compound, space group, theory, result
BaScAgTeS2, Cmcm, ML-r²SCAN+rVV10 shifted to the HSE06 gap, refractive index at 589 nm (along c) 3.15
K3Na4Cl12, Im-3, ML-r2SCAN meta-GGA, reflectance (550 nm) 6.1 %
Ge₀.₉₃₇₅Sn₀.₀₆₂₅/Zn₀.₁₂₅Mg₀.₈₇₅S interface grown on GaAs(001), -, ML-HSE06 with spin–orbit coupling, predicted second layer's gap 4.16 eV
Sn₂Cd₂VTiY₂, P4/mmm, ML-r2SCAN meta-GGA, interband ε2 (3 eV) 14.8